Machine-learning estimates for possibly hypothetical materials (not simulated directly)

At the ML-r2SCAN+rVV10 level, amorphous Zr48Hf34Al18 oxynitride with 34% N (remark: a learned potential made the glass) shows a density of 6.80 g/cm³.